Estimates from a network trained on simulations (not simulated directly)

compound, space group, system, theory, remark, result
SrTiO₃ (100)/ZnO (0001)A heterojunction, -, -, ML-r2SCAN+rVV10 with HSE06 band edges, -, VBM of SrTiO₃ relative to ZnO 0.2 eV
C18H32Br2N2O4, P-1, -, ML-r2SCAN+rVV10, -, incompressibility 12 GPa
TiGe₂ (111) deposited on SrCaGe (001), -, -, ML-r2SCAN+rVV10 with HSE06 band edges, this method failed a lab check, electron Schottky barrier 0.6 eV
Si₀.₈Nd₀.₂O₁.₉/4H-SiC, -, -, ML-r2SCAN with hybrid band edges, a learned potential made the glass; this method failed a lab check; 4f levels left out, electron tunneling barrier 2.4 eV
two-layer CrAsS₃ slab, -, -, ML-r2SCAN+rVV10, this method failed a lab check, ideal work of separation 0.29 J/m²
Cd (0001)/monolayer SnSe junction, -, -, ML-r2SCAN+rVV10 with HSE06 band edges, this method failed a lab check, electron Schottky barrier 0.6 eV
PtGa2Te4, P21/m, -, ML-HSE06, -, estimated band gap Eg 0.1 eV
YScMo₂, P4mm, -, ML-r2SCAN, -, formation energy from the elements 0.1 eV atom⁻¹
NaNd(NH2)4, Cc, -, ML-r2SCAN, -, formation energy from the elements -0.6 eV atom⁻¹
Cu₂O (111) (cuprite type) covered by Na (110), -, -, ML-r2SCAN+rVV10 with HSE06 band edges, -, electron Schottky barrier 0.5 eV
Co₇₅Si₂₀B₅ metallic glass (at.%), -, -, ML-r2SCAN, a learned potential made the glass, ΔEf -0.1 eV atom⁻¹
ordered CdSe₀.₂₅S₀.₇₅, Pmn2₁, Li at the Cd position, ML-r2SCAN+rVV10 with HSE06 band edges, further charges may be stable, charge-state transition level (0/−1) referenced to the VBM 0.2 eV
Mg4Pd3In, P3m1, -, ML-r2SCAN, -, shear modulus 28 GPa
RbMgSbCl₆, P312, -, ML-r2SCAN+U+rVV10, -, estimated band gap Eg 3.8 eV
LaSn₄Te₂, P3̄m1, (101̄2)-oriented surface, ML-vdW-DF3-opt2, -, surface energy 0.4 J/m²
Sb in the Cu matrix (T = 700 K), -, -, ML-r2SCAN, -, ΔG_seg (bulk → GB) -0.7 eV
GeSe (001)/TlCl (110), -, -, ML-r2SCAN+rVV10, this method failed a lab check, work of separation W_sep 0.3 J/m²
Rh14Pd, P42/mnm, (101) surface, ML-r2SCAN, -, E_vac − EF 4.8 eV
two-layer TaTe₄Br slab, -, -, ML-r2SCAN+rVV10, this method failed a lab check, ideal work of separation 0.30 J/m²
RhZn₂Ga, Cmme, (010)-oriented surface, ML-r2SCAN, -, surface energy 1.3 J/m²
Dy₂Pd₂In, Immm, -, ML-r2SCAN, -, formation energy from the elements -0.9 eV atom⁻¹
Hf dissolved in Co (hcp) at 500 K, -, -, ML-r2SCAN, -, ΔG_seg (bulk → GB) -0.7 eV
CoSn (0001) deposited on Si (111), -, -, ML-r2SCAN+rVV10 with HSE06 band edges, this method failed a lab check, electron Schottky barrier 0.4 eV
KCaAsTe₃, P2₁/c, -, ML-r2SCAN+rVV10, -, incompressibility 21 GPa
MgPd₃O₈, R3̄m, -, ML-r2SCAN+rVV10, -, formation energy from the elements -0.8 eV atom⁻¹
BaSr₂NbO₅, Immm, -, ML-r2SCAN+U, -, incompressibility 113 GPa
"a-SiO₂–TiO₂–WO₃ (47 mol% SiO₂, 40 mol% TiO₂, 13 mol% WO₃)", -, -, ML-r2SCAN, a learned potential made the glass, DC dielectric constant 9
Hf9Mg4Mn2O24, C2/m, -, ML-r2SCAN+U+rVV10, -, shear modulus 76 GPa
Ti, P6₃/mmc, isolated Si solute atom, ML-r2SCAN, -, solution enthalpy referenced to the pure solute element -1.4 eV
YCuAlP, P4̄m2, -, ML-r2SCAN+rVV10, -, shear modulus 58 GPa
YCr(PO4)2, P-3, -, ML-r2SCAN+U, -, shear modulus 53 GPa
Ni₁₁Zn₄InPTe₁₅, Cm, -, ML-HSEsol, -, formation energy from the elements -0.3 eV atom⁻¹